Surrogate-model predictions

kagome CoSn(10-10)/trigonal TiSe2(0001) stack
functional: ML-estimated r2SCAN+rVV10
work of separation per unit area: 1.05 J/m^2